To the reader: each result here is what a machine-learned model estimates the named functional would give, not a calculation or measurement. Some random noise has been added.

This section concerns Cd(0001) on RhSi(001) with 0.93 ML of hydrogen where the two meet (remark: not checked against measurements), whose relaxed work of separation in surrogate r²SCAN is 0.3 J/m2.
For tetragonal zirconia-type HfO2(101) coated with Os(0001), with a sheet density of 1.3e15 sulfur atoms per cm² at the boundary (remark: this method failed a lab check: a work of adhesion's change between two substrates), the relaxed work of adhesion at the surrogate r2SCAN+rVV10 level of theory is about 0.2 J/m2.
Evaluating the work of separation after relaxation for Si-terminated La2SiO5(010) covered first with 3.2e14 nitrogen atoms per square centimetre and then with Ru(0001) (remark: this method failed a lab check: a work of adhesion's change between two substrates) with surrogate r2SCAN+rVV10 gives about 1.02 J/m2.
In surrogate r²SCAN, the relaxed work of adhesion associated with Ag(001) on corundum-type In2O3(0001) with 9.6e14 atoms/cm² of silicon where the two meet (remark: not checked against measurements) is 0.8 J/m2.
The surrogate r2SCAN+rVV10 functional places the relaxed work of adhesion for the Co(0001)/BaO(001) junction incorporating 5.3 atoms of hydrogen per square nanometre (remark: this method failed a lab check: a work of adhesion's change between two substrates) at 0.99 J/m2.
The relaxed work of separation (cost per unit area of detaching the film, with the impurity on the more favourable face) for an interface holding chlorine at a coverage of 0.50 ML between Ir(111) and Ta2O5(110) (remark: not checked against measurements), according to surrogate r²SCAN, is 0.28 J/m2.
For Os(0001)/Nb2O5(111) with 0.62 ML of carbon between film and substrate (remark: this method failed a lab check: a work of adhesion's change between two substrates), we find the surrogate r2SCAN+rVV10 interfacial work of separation (both surfaces relaxed, impurity retained by the one that binds it more strongly) to be 1.7 J/m2.
Evaluating the relaxed work of separation (cost per unit area of detaching the film, with the impurity on the more favourable face) for Ta(110) on TiO2-terminated SrTiO3(001) with nitrogen at an areal density of 6.6 nm^-2 trapped beneath the film (remark: this method failed a lab check: a work of adhesion's change between two substrates) with surrogate r2SCAN+rVV10 gives about 1.8 J/m2.
Entry for the Mo(110)/Ta3N5(110) interface with 2.7 atoms of zirconium per square nanometre (remark: not checked against measurements): surrogate r²SCAN relaxed work of adhesion = 2.0 J/m2.
